| formula | functional | valence band offset of Mg2GeO4 with respect to ZnSnF6 [eV] |
|---|---|---|
| Mg2GeO4(110) [Fd-3m]/ZnSnF6(01-12) [R-3] heterojunction | ML-r²SCAN+rVV10 with HSE06 band edges | 2.07 |